Rough figures, taken from calculations and perturbed at random

| compound | symmetry | case | functional | result |
|---|---|---|---|---|
| SiO2 | P3221 | +1 state of mobile interstitial H, α-quartz | approximate HSE06 | migration barrier (along [0 0 1]) 0.52 eV |
| zinc-blende GaP | - | mobile interstitial Li carrying total charge +1 | approximate r2SCAN | migration barrier (in all three dimensions) 1.11 eV |
| CaF2 | - | Ni on the Ca site paired with a Ca vacancy with charge -2, fluorite-type, unpaired electrons: 2 | approximate HSE06 | activation energy for migration (in all three dimensions) 1.3 eV |
| cubic BN | - | diffusing Hf interstitials with charge +4 | approximate HSE06 | kinetic barrier to long-range diffusion (in all three dimensions) 4.36 eV |